Approximate values from a learned model for known or invented materials (not calculations):

We ran ML-DFT-r2SCAN on the Cu_Si + Si_Cu antisite pair in Cu2S3Si [Cc, no. 9] (charge: 0) and found that its energy to exchange two nearby atoms is 2.27 eV.
We ran ML-DFT-HSE06 on I6PtSr [R-3, no. 148] and found that its predicted band gap is 1.69 eV.
We ran ML-r²SCAN with HSE06's shift on a-(Y0.79Al0.21)2O3 (remark: a learned potential made the glass; this method failed a lab check) and found that its predicted Tauc gap is 5.39 eV.
When a (001)-oriented AgCrHfS4 surface [P2, no. 3] is calculated with ML-DFT-r2SCAN, the ionization potential is 5.03 eV.
When O diffusion via vacancies in Cu4O [P6_3/mmc, no. 194] (path: the easiest) is calculated with ML-r²SCAN on a learned potential's paths, the migration barrier is 1.04 eV.
We ran ML-DFT-HSE06 on Al3CaLuO7 [P-1, no. 2] and found that its predicted band gap is 5.83 eV.
We ran ML-r²SCAN+U on Sr3Ru4O16 [P-4] and found that its bulk modulus is 41.2 GPa.
We ran ML-DFT-r2SCAN on B4Mn3MoV2 [Amm2, no. 38] and found that its predicted band gap is 0.00 eV.
When a-Al-Y-Si-O (cation ratio Al:Y:Si = 42:31:27) is calculated with an ML model of a learned potential, the density is 3.52 g/cm³.
We ran ML-r²SCAN with HSE06 band edges on a Se vacancy in magnesium scandium selenide [Fd-3m, no. 227] (remark: further charges may be stable) and found that its transition level above valence band (0/-1) is 2.28 eV.
We ran ML-DFT-r2SCAN on As8O32SnSr3Zr4 [Cm, no. 8] and found that its static dielectric constant is 13.0.
When a neutral N vacancy in Re2SN [Cmm2] (N-rich) is calculated with ML-DFT-r2SCAN, the formation energy is 1.87 eV.
We ran ML-r²SCAN+rVV10 with HSE06 band edges on trigonal La2O3(0001) grown on RbAgO(100) and found that its valence offset (film less substrate) is -0.71 eV.
When CuScSi [P4/nmm, no. 129] is calculated with ML-DFT-HSE06, the predicted band gap is 0.00 eV.
We ran ML-r²SCAN with HSE06 band edges on a F-for-O substitution in yttrium orthoferrite [Iba2, no. 45] (remark: further charges may be stable) and found that its transition level above valence band (+1/0) is 3.04 eV.
We ran ML-DFT-HSE06 on Al2MgN4Si [P-31m, no. 162] and found that its electronic permittivity is 4.31.